Machine-learning estimates for known or invented materials

ML-DFT (r2SCAN) predicts that RuLi4H5 [No. 87] has an ωp,min of 1.95 eV. ML-DFT (r2SCAN) gives Sn3GaFe12 [No. 123] a hyperbolic bandwidth of 0.000 eV. ML-DFT (r2SCAN) gives silver thioantimonite (Ag3SbS3) [No. 161] an ab-plane effective electron mass of 0.51 m₀. ML-HSE06+SOC predicts that the In0.75Ga0.25As0.375P0.625/InPSb (43.75% Sb) heterojunction (substrate: GaSb(001)) has a predicted Eg(InP0.5625Sb0.4375) of 0.516 eV. ML-DFT (r2SCAN) gives Sc8C3N [No. 166] an incompressibility K of 90 GPa. ML-DFT (r2SCAN) gives GaNi2Sc [No. 194] an A^U of 0.195. ML-DFT (r2SCAN) gives Ca7ZnMo8O32 [P3] a modulus of elasticity in tension of 85 GPa. ML-r2SCAN+rVV10 predicts that Rb2S [P63/mmc] has a pressure derivative of the band gap of 148 meV/GPa. ML-r2SCAN+rVV10 predicts that C6H16Cl2GeSi2 [C2/c] has an elastic stiffness constant C11 of 16 GPa. ML-DFT (r2SCAN) predicts that lead(II) tungstate (PbWO4) [No. 88] has an effective mass of holes in the c direction of 3.1 m₀. ML-r2SCAN+rVV10 gives Fm-3m Ag(111) on R-3m ScAlCO(01-12) an interfacial dipole energy of 1.38 eV. ML-DFT (r2SCAN) predicts that Lu4MgTi2Nb2O16 [P42/mnm] has an ab-plane effective electron mass of 3.5 m₀.